LiEuSb (Pnma) by ML-r2SCAN => plasma frequency 0.6 eV
La3Ag4As4O2 (I4/mmm) by ML-r2SCAN => plasma frequency 2.8 eV
Hf26Ti2Mo6N33 (Pmm2) by ML-r2SCAN => plasma frequency 3.2 eV
Eu3Pd2 (R-3) by ML-r2SCAN => plasma frequency 1.8 eV
SrNiIrCu (R3m) by ML-r2SCAN => plasma frequency 3.4 eV
Zr3Cr3Ni25Rh (P2/m) by ML-r2SCAN, from the Fermi surface => mean plasma frequency 2.2 eV
La8Ti3CuS4 (R-3m) by ML-r2SCAN+rVV10 => plasma frequency 1.8 eV
Nb2HfAg (P4mm) by ML-r2SCAN => plasma frequency 4.8 eV
YZr2N3 (P-3m1) by ML-r2SCAN, from the Fermi surface => mean plasma frequency 6.3 eV
Zr4BeB3N2 (R3m) by ML-r2SCAN => plasma frequency 4.2 eV
Ca2Ir (P63mc) by ML-r2SCAN => plasma frequency 2.9 eV
La6Sn4TeAs2Se6 (I4/mmm) by ML-r2SCAN+rVV10 => plasma frequency 3.8 eV
YHoB4AsRu3 (Amm2) by ML-r2SCAN => plasma frequency 3.4 eV
ScZrPdAu (Pmm2) by ML-r2SCAN => plasma frequency 3.7 eV
Sr3Tm2Si5 (Immm) by ML-r2SCAN => plasma frequency 2.4 eV
SrYPd2Ga4 (Amm2) by ML-r2SCAN => plasma frequency 4.4 eV